Estimated by a model fitted to DFT

ML-DFT-HSE06 predicts that N on S's site next to a vacancy of Zn in zinc-blende ZnS [F-43m] has a binding energy of the complex ((N_{S}-v_{Zn})²⁺ from N_{S}⁺ + v_{Zn}⁺, positive means attraction) of 1.76 eV.
ML-predicted DFT-r2SCAN predicts that As migration by the vacancy mechanism in ZrSiO4 [I41/amd] (zircon-type, on O's site, paired with a vacancy of O, charge -1) has a migration barrier of 3.94 eV.
ML-predicted DFT-HSE06 gives the nitrogen–gallium complex (N_{O}–Ga_{Ti}) in tetragonal SrTiO₃ [I4/mcm] a binding energy of the complex ((Ga_{Ti}-N_{O})²⁺ from Ga_{Ti}⁻ + N_{O}³⁺, positive means attraction) of 0.6 eV.
estimated DFT-HSE06 predicts that F on Ge's site next to interstitial Li in diamond-cubic Ge [Fd-3m] (remark: shallow levels aren't counted) has an acceptor level (0/-) above Ev of 0.71 eV.
ML-estimated DFT-HSE06 gives the tantalum–sodium complex (Ta_{Ge}–Na_{Ge}) in hexagonal GeO₂ a binding energy of the complex (Fermi level in the middle of the gap, positive means attraction) of 1.83 eV.
estimated DFT-HSE06 gives Al on Si's site next to Be on Si's site in 3C-SiC [F-43m] (remark: shallow levels aren't counted) an acceptor level (0/-) above Ev of 0.34 eV.
ML-predicted DFT-HSE06 predicts that the oxygen–beryllium complex (Oᵢ–Be_{Si}) in Si has a binding energy of the complex ((Be_{Si}-Oᵢ)²⁻ from Be_{Si}²⁻ + Oᵢ⁰, positive means attraction) of 0.17 eV.
ML-predicted DFT-HSE06 predicts that the antimony–fluorine complex (Sb_{In}–F_{O}) in bixbyite In₂O₃ [Ia-3] (remark: shallow levels aren't counted) has a double donor level (2+/+) above Ev of 2.41 eV.
ML-DFT-HSE06 gives the selenium–fluorine complex (Se_{As}–F_{As}) in GaAs (remark: shallow levels aren't counted) a transition level (3+/+) above Ev of 0.33 eV.
ML-estimated DFT-HSE06 predicts that the sulfur–molybdenum complex (S_{As}–Mo_{B}) in zinc-blende BAs has a binding energy of the complex ((Mo_{B}-S_{As})⁻ from Mo_{B}⁰ + S_{As}⁻, positive means attraction) of 1.43 eV.
surrogate DFT-HSE06 gives the manganese–germanium complex (Mnᵢ–Ge_{Zn}) in ZnO a binding energy of the complex ((Ge_{Zn}-Mnᵢ)²⁺ from Ge_{Zn}²⁺ + Mnᵢ⁰, positive means attraction) of 0.25 eV.
estimated DFT-HSE06 predicts that the niobium–carbon complex (Nb_{Y}–C_{Y}) in cubic Y₂O₃ has a binding energy of the complex ((C_{Y}-Nb_{Y})³⁺ from C_{Y}⁺ + Nb_{Y}²⁺, positive means attraction) of 0.67 eV.
ML-estimated DFT-HSE06 gives the chlorine–cadmium complex (Cl_{N}–Cd_{Al}) in AlN a binding energy of the complex (neutral pair from neutral constituents, positive means attraction) of 4.97 eV.
ML-estimated DFT-HSE06 predicts that the vacancy–tantalum complex (v_{O}–Ta_{La}) in rhombohedral perovskite LaAlO₃ has a binding energy of the complex ((Ta_{La}-v_{O})²⁺ from Ta_{La}²⁺ + v_{O}⁰, positive means attraction) of 0.41 eV.
estimated DFT-HSE06 gives the oxygen–gallium complex (Oᵢ–Ga_{N}) in β-Si₃N₄ a binding energy of the complex ((Ga_{N}-Oᵢ)⁴⁻ from Ga_{N}²⁻ + Oᵢ²⁻, positive means attraction) of -0.87 eV.
surrogate DFT-r2SCAN gives Cᵢ diffusion in tetragonal ZrO₂ (charge state -2) a migration barrier of 1.51 eV.
ML-estimated DFT-r2SCAN predicts that vacancy-assisted diffusion of substitutional niobium on scandium sites in bixbyite Sc₂O₃ (charge state -1) has a migration barrier of 3.28 eV.
estimated DFT-r2SCAN gives Beᵢ diffusion in AlAs (charge state +2) a migration barrier of 0.49 eV.
surrogate DFT-HSE06 predicts that a Mg dopant on a Zn site paired with a K dopant on a Zn site in IGZO (InGaZnO4) [P2/m] (compositionally ordered alloy) has a binding energy of the complex ((K_{Zn}-Mg_{Zn})⁰ from K_{Zn}⁰ + Mg_{Zn}⁰, positive means attraction) of 0.1 eV.
ML-estimated DFT-r2SCAN gives vanadium migration by the interstitial mechanism in TiO2 [I41/amd] (anatase, charge +3) a migration barrier of 1.18 eV.
ML-predicted DFT-HSE06 predicts that the silicon–silicon complex (Si_{La}–Si_{La}) in A-La₂O₃ (remark: shallow levels aren't counted) has a transition level (2+/0) above Ev of 4.44 eV.
estimated DFT-HSE06 gives the nickel–lithium complex (Niᵢ–Liᵢ) in alpha-Al₂O₃ a binding energy of the complex ((Liᵢ-Niᵢ)³⁺ from Liᵢ⁺ + Niᵢ²⁺, positive means attraction) of -0.61 eV.
estimated DFT-HSE06 gives Re on Hf's site next to W on Hf's site in monoclinic HfO2 [P21/c] a binding energy of the complex ((Re_{Hf}-W_{Hf})²⁻ from Re_{Hf}⁻ + W_{Hf}⁻, positive means attraction) of 0.29 eV.
ML-DFT-r2SCAN predicts that vacancy-assisted diffusion of substitutional palladium on carbon sites in diamond-cubic C (charge state 0) has a migration barrier of 8.56 eV.
ML-estimated DFT-r2SCAN predicts that Cᵢ diffusion in garnet Y₃Al₅O₁₂ (charge state -2) has a migration barrier of 1.3 eV.
estimated DFT-HSE06 predicts that Mo on B's site next to O on N's site in h-BN [P63/mmc] (remark: shallow levels aren't counted) has a double acceptor level (-/2-) above Ev of 5.17 eV.
ML-predicted DFT-r2SCAN predicts that interstitial vanadium diffusion in rhombohedral YOF (charge state +2) has a migration barrier of 2.11 eV.
ML-DFT-HSE06 predicts that the nitrogen–antimony complex (Nᵢ–Sb_{In}) in InP has a binding energy of the complex ((Sb_{In}-Nᵢ)⁰ from Sb_{In}⁺ + Nᵢ⁻, positive means attraction) of 0.74 eV.
ML-estimated DFT-HSE06 gives interstitial O next to interstitial vanadium (V, which isn't a vacancy) in ceria (CeO2) [Fm-3m] a binding energy of the complex ((Oᵢ-vanadiumᵢ)⁴⁺ from Oᵢ⁰ + vanadiumᵢ⁴⁺, positive means attraction) of 0.32 eV.
ML-estimated DFT-HSE06 predicts that the iron–gallium complex (Feᵢ–Ga_{Si}) in zinc-blende Si₀.₅Ge₀.₅ [F-43m] (alloy with ordered site occupancy) has a binding energy of the complex ((Ga_{Si}-Feᵢ)⁰ from Ga_{Si}⁻ + Feᵢ⁺, positive means attraction) of 0.41 eV.
ML-predicted DFT-HSE06 predicts that the potassium–lutetium complex (Kᵢ–Lu_{Si}) in α-quartz SiO₂ [P3₂21] has a binding energy of the complex ((Lu_{Si}-Kᵢ)⁰ from Lu_{Si}⁻ + Kᵢ⁺, positive means attraction) of 1.41 eV.
ML-estimated DFT-HSE06 predicts that In on Mg's site next to Sc on Mg's site in MgO [Fm-3m] has a binding energy of the complex (neutral pair from neutral constituents, positive means attraction) of 0.4 eV.